Neural-network predictions for real and hypothetical materials (not simulated directly).

Calculations on amorphous Si95Al5 oxynitride with 15% N with ML-r2SCAN+rVV10 (remark: a learned potential made the glass) yield a formation energy per atom of -2.6 eV/atom. Calculations on CoNiPt in Imm2 with ML-r2SCAN yield a modulus of rigidity (G) of 93 GPa. Calculations on amorphous Si77Y12La11 oxynitride with 40% N with ML-r2SCAN (remark: a learned potential made the glass) yield a formation energy per atom of -2.3 eV/atom. Calculations on Y5Si3 on GaN(10-10) with ML-r2SCAN yield an interface energy of 0.0 J/m^2. Calculations on a dilute Mg impurity in Al in P6$_{3}$/mmc with ML-r2SCAN yield a solution enthalpy referenced to the pure solute element of 0.3 eV. With ML-r2SCAN, we obtain for Ta3Ge2C2 in P63/mmc an ω$_{p}$ of 4.7 eV. Calculations on LaCuSe$_{2}$ in P2$_{1}$/c with ML-r2SCAN yield a static k value of 19. Calculations on glassy In$_{0.07}$Ge$_{0.08}$Te$_{0.15}$Se$_{0.7}$ with ML-r2SCAN+rVV10 (remark: a learned potential made the glass) yield a formation energy per atom of -0.1 eV/atom. Calculations on CaRhPtIn2 in R-3m with ML-r2SCAN yield an ω$_{p}$ of 4.6 eV. Calculations on a Cd-on-Ge substitution in CuInGeSe$_{4}$ in I-4 with ML-r2SCAN+rVV10 with HSE06 band edges (remark: further charges may be stable) yield an acceptor level (0/−1) above E$_{v}$ of 0.2 eV. Calculations on MgPd3Sn in C2/c with ML-r2SCAN yield an E$_{form}$ of -0.6 eV/atom. Calculations on the AlAs$_{1-x}$P$_{x}$ (x = 0.8125)/GaAs$_{1-x}$P$_{x}$ (x = 0.625) interface grown on Al$_{0.75}$Ga$_{0.25}$P(001) with ML-HSE06 + SOC (remark: this method failed a lab check) yield a conduction band offset (GaAs$_{0.375}$P$_{0.625}$ relative to AlAs$_{0.1875}$P$_{0.8125}$) of 0.6 eV.